# Estimates from a network trained on simulations for possibly hypothetical materials

Calculations on trigonal Ag4Cu3PoSc4 (space group P-3m1, trigonal) with ML-r2SCAN meta-GGA yield a real part of the dielectric function at 633 nm of -2.8.
With ML-r2SCAN meta-GGA, we obtain for tetragonal Ho6Mn23 (space group P4/mmm, tetragonal) a real part of the dielectric function at 633 nm of 2.6.
With ML-r2SCAN meta-GGA, we obtain for Sr2GeTm6 (space group P-3m1) a real part of the dielectric function at 633 nm of -1.7.
Calculations on monoclinic La3Se4 (space group C2/m, monoclinic) with ML-r2SCAN+rVV10 yield a real part of the dielectric function at 633 nm of 5.2.
Calculations on Ti4Cr2Al3C3 (space group C2/c) with ML-r2SCAN meta-GGA yield a real part of the dielectric function at 633 nm of 5.9.
With ML-r2SCAN meta-GGA, we obtain for monoclinic Ag4Ca3Zn2 (space group C2/m, monoclinic) a real part of the dielectric function at 633 nm of -12.7.
With ML-r2SCAN meta-GGA, we obtain for monoclinic Ni2S3TeY6 (space group C2/m, monoclinic) a real part of the dielectric function at 633 nm of 2.2.
With ML-r2SCAN meta-GGA, we obtain for cubic FeGeMgRu (space group F-43m, cubic) a real part of the dielectric function at 633 nm of -0.4.
With ML-r2SCAN meta-GGA, we obtain for monoclinic Pd9Ta2Te2Zn6 (space group Pm, monoclinic) a real part of the dielectric function at 633 nm of 1.7.
With ML-r2SCAN meta-GGA, we obtain for NbRu2Al (space group P42/mmc) a real part of the dielectric function at 633 nm of 17.8.
With ML-r2SCAN meta-GGA, we obtain for hexagonal Dy3Ge4Sn2Y (space group P6_3/mmc, hexagonal) a real part of the dielectric function at 633 nm of 3.0.
Calculations on tetragonal AgHf2Pd9Rh2Ru2 (space group P4mm, tetragonal) with ML-r2SCAN meta-GGA yield a real part of the dielectric function at 633 nm of -8.2.
Calculations on ThLaB12 (space group C2/m) with ML-r2SCAN meta-GGA yield a real part of the dielectric function at 633 nm of 1.8.
With ML-r2SCAN+rVV10, we obtain for SiTe2 (space group P-3m1) a real part of the dielectric function at 633 nm of 7.8.
Calculations on rhombohedral BiGeRh2Si2 (space group R-3m, rhombohedral) with ML-r2SCAN meta-GGA yield a real part of the dielectric function at 633 nm of -3.6.
Calculations on YTe3 (space group Cmcm) with ML-r2SCAN+rVV10 yield a real part of the dielectric function at 633 nm of -3.0.